Estimated by a model fitted to DFT

1. α-quartz SiO2, N on O's site next to a vacancy of Si: ML-estimated HSE06 (remark: shallow levels aren't counted) ε(-1/-3) referenced to the valence band edge 5.39 eV
2. polar orthorhombic HfO2, single W atom replacing Hf and one Sr atom in place of a host Hf atom side by side: ML-predicted HSE06 binding energy (attraction positive) for Sr_Hf(-2) + W_Hf(-1) → Sr_Hf–W_Hf(-3) -0.11 eV
3. α-Al2O3, complex of Re substituting for Al and substitutional Cl on the O site at nearest-neighbour separation: ML-HSE06 (remark: shallow levels aren't counted) location of ε(0/-1) above the valence band edge 6.74 eV
4. zinc-blende AlAs, Zn_Al substitution paired with substitutional Zr on the Al sublattice: ML-predicted HSE06 binding energy for all-neutral constituents 2.19 eV